ML estimates for materials that may not exist (not calculations):

| crystal | space group | functional | remark | highest optical phonon frequency at Γ [cm^-1] |
|---|---|---|---|---|
| CaTl2TeSe | Ibam | ML-r2SCAN+rVV10 | without LO-TO splitting | 191 |
| Ag4ZrS4 | I-42m | ML-r²SCAN | without LO-TO splitting | 385 |
| Mg4AgSb9 | P-42_1c | ML-r2SCAN+rVV10 | without LO-TO splitting | 248 |
| La3VO7 | Cmcm | ML-r²SCAN | without LO-TO splitting | 761 |